Surrogate-model predictions

crystal & symmetry & system & method & remark & result \\
\hline
HfSiO4 & I41/amd & single Y atom replacing Hf adjacent to an empty Hf lattice site & estimated HSE06 & shallow levels aren't counted & transition level above valence band (-3/-5) 2.51 eV \\
hexagonal GaN & - & nearest-neighbor pair of Re replacing a Ga atom and Ge substituting for Ga & ML-predicted HSE06 & shallow levels aren't counted & +4/+3 thermodynamic level (from VBM) 0.18 eV \\